{"compound": "GaSc3", "space_group": "#139", "method": "ML-r²SCAN", "abs. cross section per particle volume (small sphere in water, 700–1350 nm) [μm²/μm³]": 5.33}
{"compound": "Co4NiPdIr2", "space_group": "#123", "method": "ML-r²SCAN", "abs. cross section per particle volume (small sphere in water, 700–1350 nm) [μm²/μm³]": 3.39}
{"compound": "Pd6AgBi2", "space_group": "#12", "method": "ML-r²SCAN", "abs. cross section per particle volume (small sphere in water, 700–1350 nm) [μm²/μm³]": 4.93}
{"compound": "chromium diboride", "space_group": "#51", "method": "ML-r²SCAN", "abs. cross section per particle volume (small sphere in water, 700–1350 nm) [μm²/μm³]": 4.60}